{"compound": "MgSiN2(100) (β-NaFeO2 type) with a Pt(111) overlayer", "method": "ML-r²SCAN+rVV10 with HSE06 band edges", "electron barrier [eV]": 3.7}